Surrogate-model predictions

[ML-predicted r2SCAN+rVV10] Pca21 ZrO2(100) on P42/mnm Bi2MgO6(100): separation work = 1.5 J/m²
[ML-predicted r2SCAN+rVV10] Tl(10-10)/ScPt(110) stack: separation work = 1.4 J/m²